ML estimates for materials that may not exist (not simulated directly):

Ta3Al on amorphous HfSiO4 with 2 O/nm² between them | ML-r2SCAN (remark: a learned potential made the glass; this method failed a lab check) | effective work function: 4.20 eV
tetragonal Pt₈Ga₂Te (101) surface (space group P4/mmm) | ML-r2SCAN | work function Φ: 4.86 eV
monoclinic RaReO₃ (space group C2/m) | ML-HSE06 | estimated energy gap: 2.10 eV
monoclinic Ba₅CaS₆ (space group C2/m) | ML-HSE06 | high-frequency dielectric constant: 4.38
hexagonal Mg₂BeO₃ (space group P6₁), paired Be-on-Mg and Mg-on-Be antisites, charge: 0 | ML-r2SCAN | site-exchange energy for two neighboring atoms: 0.26 eV
monoclinic Mn₁₂H₁₆Cl₄N₂Pd (space group C2/m) | ML-r2SCAN+rVV10 | bulk modulus B: 36.8 GPa
In₀.₆₈₇₅Ga₀.₃₁₂₅As₀.₄₃₇₅P₀.₅₆₂₅/In₀.₄₃₇₅Al₀.₅Ga₀.₀₆₂₅As₀.₃₇₅P₀.₆₂₅ heterojunction, coherently strained to (001)-oriented GaSb | ML-HSE06 + spin-orbit coupling (remark: this method failed a lab check) | conduction band lineup (In₀.₄₃₇₅Al₀.₅Ga₀.₀₆₂₅As₀.₃₇₅P₀.₆₂₅ measured from In₀.₆₈₇₅Ga₀.₃₁₂₅As₀.₄₃₇₅P₀.₅₆₂₅): 0.54 eV
Bi2OS2 (space group Cmc21) | ML-r2SCAN | estimated energy gap: 1.61 eV
monoclinic Ag₂CdGeTe₃Se (space group Cm) | ML-r2SCAN and r2SCAN+rVV10 | high-frequency dielectric constant: 11.2
monoclinic Mg₄IrSe₂Te (space group P2/m) | ML-r2SCAN+rVV10 | G-modulus: 32.0 GPa
Al₃Hf on a HfO₂ substrate, with 2 O/nm² at the interface | ML-r2SCAN (remark: a learned potential made the glass; this method failed a lab check) | effective work function: 3.58 eV
cubic In₈Ga₁₆Co₁₅ (space group I-43m) | ML-r2SCAN | room-temperature resistivity: 74 micro-ohm cm
orthorhombic CoSnGe (space group Cmce) | ML-r2SCAN | estimated energy gap: 0.00 eV
cubic silicon (space group Fd-3m), hydrogen interstitial defect, at the chemical potential limit most favorable to the defect | ML-r2SCAN with HSE06 band edges (remark: further charges may be stable) | E_form (E_F at midgap): 2.14 eV
ML WSi₂N₄ in contact with NbC(100) | ML-r2SCAN+rVV10 | work of separation without relaxation: 0.43 J/m^2
tetragonal ordered Hg₀.₅Zn₀.₅Se (space group I-42d) | ML-r2SCAN+rVV10 | m_e*: 0.060 m_0